Estimates, from a fitted model

For each compound: ML-estimated effective mass of electrons [m₀]; ML-estimated formation enthalpy [eV/atom]; ML-estimated bandgap [electron volts]; ML-estimated bulk modulus [GPa]; ML-estimated volume per atom [Å³]
Ce$_{2}$HgSe$_{4}$: 2.52 -1.7 1.5 57 27.9
AgYO$_{2}$ (Fm$\bar{3}$m, cubic): 0.62 -2.5 3.7 120 16.30
Sc$_{3}$Zn$_{3}$P$_{5}$: 0.57 -1.0 0.72 80 18.47
InAlCu$_{2}$O$_{5}$ (P6$_{3}$/mmc, hexagonal): 0.79 -1.9 2.5 160 10.96
KNbS$_{3}$: 0.63 -1.2 1.2 34 23.8
LiSbWO$_{5}$: 2.22 -2.0 3.4 58 13.10
Hg3Se1.9Ni0.1Br2: 0.248 -0.44 2.1 24 28.7
Fe$_{3}$HgS$_{4}$: 3.20 -0.47 0.8 51 19.83